Output of a DFT surrogate for materials that may not exist.

ML-r2SCAN+rVV10 run on Ba2C3O3F7 (P1) finished: shear modulus μ = 16.9 GPa
ML-r2SCAN+rVV10 run on CaLa₂BaBiSb (P3m1) finished: shear modulus μ = 19.7 GPa